Estimates, from a fitted model

# ML-estimated band gap [electron-volts]; ML-estimated highest phonon frequency [cm⁻¹]
Y2Se3 | 2.22 220
Ga$_{0.3}$Al$_{0.7}$TmO$_3$ | 6.60 760
BaY$_2$S$_4$ | 2.95 330
Ba$_8$Al$_{10}$B$_{10.2}$Fe$_{1.8}$O$_{41}$ | 3.35 1300
In3GaTe5 | 0.82 210
Al$_{0.03}$Tl$_{0.97}$H$_9$C$_3$ (P4$_2$/n) | 4.11 3100
GeLiSe4Tl3 | 1.51 370
CdSm$_2$Te$_4$ | 1.11 170
ZrS2.97Te0.03 | 1.97 510
Ca$_3$V$_2$Si$_3$O$_{12}$ | 2.32 950
Li$_{1.7}$K$_{0.3}$HfF$_6$ | 9.86 620
Se$_{0.06}$S$_{0.94}$ | 2.52 510
Hf$_2$ZrZnSiO$_9$ | 5.53 940
Cu$_{2.05}$Mn$_{0.98}$Sn$_{0.99}$Se$_{3.85}$S$_{0.15}$ | 1.23 280
Ca8Si10B12O41 | 8.03 1300
Cs$_{0.96}$Rb$_{0.04}$Na$_2$Sb | 0.79 140
RbPbPdO3F | 1.43 690
Yb$_2$La$_3$Co$_3$P$_9$O$_{21}$ | 2.53 1100
InBiSCl4 | 2.78 350
NaSiHO3 | 6.78 2100
CuPtO3 | 1.42 660
Y$_{1.84}$La$_{0.16}$NiMnO$_6$ | 1.66 650
CdCuGeS$_3$ | 2.03 390
CsPt$_2$Cl$_5$ | 2.19 350